Approximate values from a learned model for possibly hypothetical materials (not calculations):

ML-r2SCAN+rVV10 with HSE06 band edges run on Ag(111) contact on InSb(111)A (remark: this method failed a lab check) finished: barrier height ΦBn = -0.03 eV
ML-r2SCAN+rVV10 run on YPtCd2 (Cmcm), (010) surface finished: workfunction = 3.39 eV
ML-r2SCAN with HSE06 band edges run on TiSb2/diamond(001) (remark: this method failed a lab check) finished: barrier height ΦBn = 3.92 eV
ML-r2SCAN, quasi-harmonic to first order run on C9H9N3O2S2 (P-1) finished: mean linear thermal expansion coefficient at room temperature from r2SCAN = 22.5 10⁻⁶/K